Formula  Symmetry  Case  Theory  Remark  Result
PbBi₂Si₂O₉  No. 36  -  ML-HSE06 hybrid DFT  -  predicted band gap with spin-orbit coupling 3.00 eV
MgTiN₂  No. 166  antisite Ti on the Mg sublattice (Ti(Mg)), at the allowed chemical potentials that minimize its formation energy  ML-r²SCAN with HSE06 band edges  further charges may be stable  formation energy with Fermi level at valence band top (charge +2) -2.57 eV